Approximate values from a learned model

We ran ML-hybrid DFT (HSE06) on orthorhombic ErPaO3 [Pnma] (remark: 4f levels left out) and found that its estimated band gap is 1.02 eV.
When triclinic LiRb3O2 [P-1] is calculated with ML-hybrid DFT (HSE06), the estimated band gap is 2.85 eV.
When monoclinic CaMgGe2O6 [C2/c] is calculated with ML-hybrid DFT (HSE06), the estimated band gap is 5.12 eV.
When SrSc4ON4 [I4] is calculated with ML-hybrid DFT (HSE06), the estimated band gap is 1.55 eV.
We ran ML-HSE06+D3 on SrSn(AlO3)2 [I41/a] and found that its estimated band gap is 5.07 eV.
We ran ML-hybrid DFT (HSE06) on rhombohedral K2ScPa3O12 [R-3m] and found that its estimated band gap is 0.61 eV.
We ran ML-hybrid DFT (HSE06) on tetragonal Hf2ZrO6 [I4/m] and found that its estimated band gap is 5.67 eV.
When rhombohedral La6TeO12 [R-3] is calculated with ML-hybrid DFT (HSE06), the estimated band gap is 4.59 eV.